Surrogate-model predictions

At the estimated r2SCAN+rVV10 level, the Sr4P2O (001)/La2Sn2O7 (100) interface shows an interface separation energy of 2.58 J m⁻².
According to estimated r2SCAN+rVV10, P-6m2 TaN(11-20) on P63mc ZnS(0001)A (remark: this method failed a lab check: work of separation) has an interface separation energy of 1.65 J m⁻².
At the estimated r2SCAN+rVV10 level, P63/mcm Sc5Ge3(10-11) on Im-3m V(110) shows an interface separation energy of 3.06 J m⁻².
According to estimated r2SCAN+rVV10, the ScSe (100)/ScAs (100) interface has an interface separation energy of 1.41 J m⁻².
At the estimated r2SCAN+rVV10 level, the Na (110)/KMnF3 (111) interface (remark: this method failed a lab check: work of separation) shows an interface separation energy of 1.17 J m⁻².
According to estimated r2SCAN+rVV10, the hexagonal Co (0001)/NaN3 (01-12) interface (remark: this method failed a lab check: work of separation) has an interface separation energy of 0.55 J m⁻².
According to estimated r2SCAN+rVV10, the MnTe (0001)/LaOS (110) interface has an interface separation energy of 0.6 J m⁻².
According to estimated r2SCAN+rVV10, Fm-3m Au(111) on Pnma ScAlO3(001) (remark: this method failed a lab check: work of separation) has an interface separation energy of 0.86 J m⁻².
At the estimated r2SCAN+rVV10 level, the Nb5Si3 (100)/LaTe (100) interface shows an interface separation energy of 2.06 J m⁻².
At the estimated r2SCAN+rVV10 level, the Zr5Te4 (110)/SnS (100) interface (remark: this method failed a lab check: work of separation) shows an interface separation energy of 0.48 J m⁻².
According to estimated r2SCAN+rVV10, the SrRuO3 (010)/MoN (10-10) interface has an interface separation energy of 3.62 J m⁻².
At the estimated r2SCAN+rVV10 level, the SrSn (111)/SrMg2Sb2 (0001) interface (remark: this method failed a lab check: work of separation) shows an interface separation energy of 0.86 J m⁻².